Values estimated by a neural network for real and hypothetical materials (not simulated directly)

Crystal, Space group, Case, Theory, WF [eV]
NiPd2GaSi2 (nickel palladium gallium silicide), No. 62, (120) surface, ML-r2SCAN meta-GGA, 4.7
Y2AgZn3Al4, P-4m2, (112) surface, ML-r2SCAN meta-GGA, 4.1
Nb-Ta compound NbTa2, No. 164, (0001) surface, ML-r²SCAN+rVV10, 3.9
Ni5Mg2Sn, I4/mmm, (112) surface, ML-r2SCAN meta-GGA, 4.1